Calculated results with some random noise added

* C (space group Fd-3m), Al on C's site next to Al on C's site: approximate HSE06 -1/-2 level, VBM-referenced 4.24 eV
* sapphire (Al2O3), complex of the Zr-on-Al substitution and La at a site normally held by Al at nearest-neighbour separation: approximate HSE06 (remark: some electrons of La_Al–Zr_Al(-2) may be the host's own) -1/-2 thermodynamic level (from VBM) 8.09 eV
* alpha-quartz SiO2 (space group P3221), copper interstitial: approximate HSE06 (remark: the host may rearrange around Cu_i(-1)) transition level above valence band (+1/-1) 5.81 eV
* monoclinic HfO2 (space group P21/c), In on the Hf site: approximate HSE06 transition level above valence band (0/-1) 0.82 eV
* silicon, Te occupying one Si site in the first coordination shell of a single Sb atom replacing Si: approximate HSE06 transition level above valence band (+2/+1) -0.22 eV
* cubic Y2O3, Al_Y-F_O complex: approximate HSE06 transition level for +2/+1 relative to the VBM 0.46 eV
* cubic BN, S-on-N substitution next to H at an interstitial site: approximate HSE06 (remark: S_N–H_i(+2) is lower with its parts further apart) energy of the +2/0 transition above the valence band top 2.09 eV
* bixbyite In2O3, C on O's site next to Zr on In's site: approximate HSE06 (remark: at or just beyond a band edge in HSE06) (0/-1) level measured from the valence band maximum 2.8 eV
* bulk 2H-WSe2, one H atom in an interstitial position adjacent to a single W vacancy: approximate HSE06 (remark: at or just beyond a band edge in HSE06) E(-2/-3) − E_VBM 1.29 eV
* wurtzite BeO, O vacancy with one Li atom in place of a host Be atom as its nearest neighbour: approximate HSE06 +1/0 level relative to the VBM 4.57 eV
* wurtzite GaN (space group P63mc), Zn on Ga's site next to a vacancy of Ga: approximate HSE06 (remark: Zn_Ga–v_Ga can rearrange into a lower defect) transition level above valence band (-1/-2) 1.98 eV
* 4H-SiC, H_i interstitial beside a vacant silicon site: approximate HSE06 (remark: v_Si–H_i can rearrange into a lower defect) transition level for 0/-1 relative to the VBM 1.49 eV
* bulk 2H-WS2, nearest-neighbour pair of the W vacancy and O occupying one S site: approximate HSE06 (remark: O_S–v_W(-3) may not be converged) transition level above valence band (-2/-3) 2.07 eV
* hafnon, HfSiO4, N atom occupying an O site: approximate HSE06 0/-1 level relative to the VBM 2.71 eV
* Hf0.5Zr0.5O2 in hafnia's polar orthorhombic form, with Hf and Zr in alternate (001) planes, tungsten in place of one hafnium atom paired with a H_i interstitial: approximate HSE06 (remark: some electrons of W_Hf–H_i(-3) may be the host's own; some electrons of W_Hf–H_i(-5) may be the host's own; W_Hf–H_i(-5) may not be converged; the host may rearrange around W_Hf–H_i(-5)) transition level above valence band (-3/-5) 5.49 eV
* β-Ga2O3 (space group C2/m), C on O's site next to Mg on Ga's site: approximate HSE06 transition level above valence band (-1/-2) 3.89 eV